Estimated by a model fitted to DFT

Crystal	Space group	Case	Theory	Result
tetragonal strontium titanate	-	defect pair of a Cd atom occupying a Sr lattice site and a Mn atom occupying a Ti lattice site (Cd_Sr–Mn_Ti)	ML-predicted HSE06 hybrid DFT	binding energy (positive if they attract) (Cd_Sr(0) + Mn_Ti(0) → Cd_Sr–Mn_Ti(0)) 0.03 eV
zinc-blende gallium arsenide	F-43m	defect pair of a Hf atom occupying a Ga lattice site and a Li atom occupying a Ga lattice site (Hf_Ga–Li_Ga)	estimated HSE06 hybrid DFT	binding energy (positive if they attract) (Hf_Ga(+1) + Li_Ga(-1) → Hf_Ga–Li_Ga(0)) 0.43 eV
monoclinic HfO2	P21/c	Na on Hf's site next to interstitial F	ML-HSE06 hybrid DFT	binding energy (positive if they attract) (between neutral defects) 0.84 eV
ZrSiO4	I41/amd	S on O's site next to interstitial F	ML-estimated HSE06 hybrid DFT	binding energy (positive if they attract) (Fermi level at mid-gap) 0.4 eV
zinc-blende SiGe	F-43m	Pd on Ge's site next to interstitial vanadium (V, which isn't a vacancy), an ordered alloy	surrogate HSE06 hybrid DFT	binding energy (positive if they attract) (Fermi level at mid-gap) 1.3 eV
wurtzite gallium nitride	P6_3mc	defect pair of a Lu atom occupying a Ga lattice site and a P atom occupying a Ga lattice site (Lu_Ga–P_Ga)	ML-estimated HSE06 hybrid DFT	binding energy (positive if they attract) (Fermi level at mid-gap) 0.24 eV
monoclinic zirconia	P2_1/c	defect pair of K in an interstitial position and an O self-interstitial (K_i–O_i)	ML-predicted HSE06 hybrid DFT	binding energy (positive if they attract) (K_i(+1) + O_i(-2) → K_i–O_i(-1)) 0.87 eV
sapphire (alumina)	-	defect pair of an As atom occupying an O lattice site and a Ge atom occupying an Al lattice site (As_O–Ge_Al)	ML-predicted HSE06 hybrid DFT	binding energy (positive if they attract) (As_O(+2) + Ge_Al(+1) → As_O–Ge_Al(+3)) -0.2 eV
zinc-blende aluminum arsenide	F-43m	defect pair of a Mn atom occupying an Al lattice site and an As vacancy defect (Mn_Al–Vac_As)	estimated HSE06 hybrid DFT	binding energy (positive if they attract) (between neutral defects) 1.69 eV
wurtzite ZnO	P63mc	Cd on Zn's site next to interstitial Zn	ML-estimated HSE06 hybrid DFT	binding energy (positive if they attract) (between neutral defects) 0.31 eV
zinc-blende silicon carbide	-	defect pair of a Be atom occupying a Si lattice site and a Te atom occupying a Si lattice site (Be_Si–Te_Si)	surrogate HSE06 hybrid DFT	binding energy (positive if they attract) (Be_Si(-2) + Te_Si(+2) → Be_Si–Te_Si(0)) 1.89 eV
diamond-cubic Ge	Fd-3m	La on Ge's site next to interstitial Cu	ML-HSE06 hybrid DFT	binding energy (positive if they attract) (La_Ge(+1) + Cu_i(+1) → La_Ge–Cu_i(+2)) 0.33 eV